Estimates for ideal, clean interfaces

- Fm-3m YB12(100) on I4/mmm TiAl3(112): surrogate r²SCAN+rVV10 work of separation 3.81 J/m²
- ScSb (100) grown on Cu3NbSe4 (100): surrogate r²SCAN+rVV10 (remark: this method failed a lab check: work of separation) work of separation 0.99 J/m²
- Fe (110) grown on TiB2 (10-12): surrogate r²SCAN+rVV10 work of separation 4.04 J/m²
- Co2MnSi (211) grown on Ca (100): surrogate r²SCAN+rVV10 work of separation 2.47 J/m²